Machine-learning estimates, not calculations

At the ML-estimated HSE06 level, Si on Ti's site next to interstitial C in rutile TiO2 (P42/mnm) shows a binding energy of the complex formed via Si_Ti(0) + C_i(+4) → Si_Ti–C_i(+4) of 0.8 eV. At the ML-HSE06 level, the Hf vacancy as a nearest neighbour of a single As atom replacing Hf in HfZrO4 (Pc) (an ordered alloy) shows an energy released by the reaction As_Hf(+1) + v_Hf(0) → As_Hf–v_Hf(+1) of 0.66 eV. According to ML-HSE06, a complex of indium in place of one gallium atom and a molybdenum atom occupying a gallium site in zinc-blende GaAs (remark: shallow levels aren't counted) has a transition level above valence band (0/-1) of 1.2 eV. At the ML-estimated HSE06 level, a carbon atom at an interstitial site beside manganese replacing a copper atom in cuprite Cu2O shows a binding energy of the neutral pair of 2.03 eV. According to ML-estimated HSE06, Re on Hf's site next to interstitial Cu in polar orthorhombic HfO2 (remark: shallow levels aren't counted) has a thermodynamic charge transition level (-2/-3) from the valence band of 5.12 eV. According to ML-estimated HSE06, Cu on Sn's site next to interstitial H in rutile SnO2 has a complex binding energy, Cu_Sn(-3) + H_i(+1) → Cu_Sn–H_i(-2) of 2.08 eV. According to ML-predicted HSE06, La substituting for Al as a nearest neighbour of a single Ga atom replacing Al in wurtzite AlN (P63mc) has a binding energy (positive if they attract) (Ga_Al(0) + La_Al(+2) → Ga_Al–La_Al(+2)) of 0.05 eV. According to estimated r2SCAN, the 0 state of the Be interstitial in fluorite CaF2 has a migration barrier of 0.84 eV. At the surrogate HSE06 level, a Li atom at an interstitial site beside Al replacing a C atom in 4H-SiC (remark: shallow levels aren't counted) shows a thermodynamic +1/0 level above the valence band of 0.94 eV. At the ML-HSE06 level, Cu at an interstitial site immediately neighbouring Se on the Si sublattice in diamond cubic Si (Fd-3m) shows a binding energy when E_F lies at mid-gap of 0.31 eV. According to ML-HSE06, a complex of a F_O substitution and an extra, interstitial nitrogen atom in C-type Y2O3 has a fixed-charge binding energy (q = -1) of 1.27 eV. At the surrogate HSE06 level, In on Cd's site next to Zn on Cd's site in sphalerite-type CdTe shows a binding energy (positive if they attract) (In_Cd(+1) + Zn_Cd(0) → In_Cd–Zn_Cd(+1)) of 0.06 eV. According to ML-estimated HSE06, Te on O's site next to a vacancy of Si in alpha-quartz SiO2 (P3221) has a charge-neutral pair binding energy of 8.18 eV. At the ML-HSE06 level, a nearest-neighbor pair of a V_O vacancy and substitutional Be on the Zr sublattice in monoclinic ZrO2 (P21/c) shows a binding energy of the neutral pair of 6.9 eV. According to ML-estimated HSE06, carbon at an oxygen site next to interstitial oxygen in c-In2O3 (remark: shallow levels aren't counted) has a transition level above valence band (+4/+2) of 1.83 eV. According to ML-predicted HSE06, a single P atom replacing Al as a nearest neighbour of a single N atom replacing O in α-Al2O3 (remark: shallow levels aren't counted) has a -1/-3 level, VBM-referenced of 6.73 eV. At the ML-predicted HSE06 level, the As_C-F_i pair in C (Fd-3m) shows a binding energy (positive if they attract) (between neutral defects) of 5.98 eV. At the estimated HSE06 level, F on P's site next to Ga on P's site in zinc-blende GaP shows a binding energy (positive if they attract) (F_P(0) + Ga_P(-1) → F_P–Ga_P(-1)) of 1.06 eV. According to ML-HSE06, a complex of Ba substituting for In and a Zn_In substitution in In0.5Ga0.5As, with In and Ga in alternate (001) planes (the real alloy is mostly random) (remark: shallow levels aren't counted) has a thermodynamic charge transition level (-1/-2) from the valence band of 0.44 eV. According to surrogate HSE06, the first-neighbour pair formed by a vacancy on the Mg sublattice and the Mg monovacancy in rock-salt MgO (remark: shallow levels aren't counted) has a ε(-1/-2) above the valence band maximum of 1.35 eV. At the ML-HSE06 level, the first-neighbour pair formed by one C atom in an interstitial position and interstitial Li in wurtzite ZnO shows a binding energy (positive if they attract) (between neutral defects) of 0.42 eV. At the surrogate HSE06 level, a nearest-neighbor pair of a Li atom at an interstitial site and a V_O vacancy in hexagonal La2O3 (P-3m1) shows a neutral-state association energy of 0.46 eV. At the estimated HSE06 level, N(i) carrying total charge -2 in ZnTe (zinc-blende) shows a kinetic barrier to long-range diffusion of 1.22 eV. At the ML-estimated HSE06 level, Cl on Se's site next to Sn on W's site in 2H-WSe2 shows a binding energy for Cl_Se(+1) + Sn_W(-1) → Cl_Se–Sn_W(0) of 0.89 eV.